Surrogate-model predictions

* Fm-3m TiN(100) on P2/c ZnWO4(111): ML-predicted r²SCAN+rVV10 (remark: this method failed a lab check: work of separation) W_sep 1.04 J/m2
* film of Pnma PtSi(011) on P2_1/c Sr2B2O5(101): ML-predicted r²SCAN+rVV10 (remark: this method failed a lab check: work of separation) W_sep 1.2 J/m2
* film of I4/mcm Mo2B(001) on P-6m2 WC(10-10): ML-predicted r²SCAN+rVV10 W_sep 6.21 J/m2
* film of R-3m PdCoO2(0001) on Pnma ScAlO3(100): ML-predicted r²SCAN+rVV10 (remark: this method failed a lab check: work of separation) W_sep 2.44 J/m2
* film of P-62m Pd2Si(0001) on Fd-3m PrMg2(111): ML-predicted r²SCAN+rVV10 W_sep 3.06 J/m2
* film of P4/mmm CoPt(001) on R-3m BaTiF6(01-12): ML-predicted r²SCAN+rVV10 (remark: this method failed a lab check: work of separation) W_sep 0.5 J/m2
* film of Li(110) on ScN(001): ML-predicted r²SCAN+rVV10 (remark: this method failed its lab check) W_sep 1.14 J/m2
* film of I4/mcm Mo2B(101) on I4_1/amd WB(001): ML-predicted r²SCAN+rVV10 W_sep 4.7 J/m2
* Cmcm TiSi2(021) on P6/mmm MgB2(10-11): ML-predicted r²SCAN+rVV10 W_sep 2.37 J/m2
* film of P2_1/c Pd7Se2(001) on Pm-3m LiTl(100): ML-predicted r²SCAN+rVV10 W_sep 2.25 J/m2
* film of Im-3m Cr(110) on I4/mmm TiGa3(112): ML-predicted r²SCAN+rVV10 W_sep 3.43 J/m2
* film of P6_322 Ni3N(0001) on P-3m1 HfTe2(0001): ML-predicted r²SCAN+rVV10 W_sep 1.41 J/m2
* film of P-31m Ta2N(0001) on R-3m MgAl2Se4(0001): ML-predicted r²SCAN+rVV10 (remark: this method failed a lab check: work of separation) W_sep 0.92 J/m2
* film of P6_3/mcm Sc5Si3(10-10) on R-3m Ba2NF(10-14): ML-predicted r²SCAN+rVV10 (remark: this method failed a lab check: work of separation) W_sep 1.45 J/m2
* film of Cmcm TiSi2(021) on Ibam Ba2ZnSb2(110): ML-predicted r²SCAN+rVV10 (remark: this method failed a lab check: work of separation) W_sep 0.9 J/m2
* film of Pm-3m BaMoO3(100) on R-3m Ca2AsI(10-14): ML-predicted r²SCAN+rVV10 (remark: this method failed a lab check: work of separation) W_sep 1.06 J/m2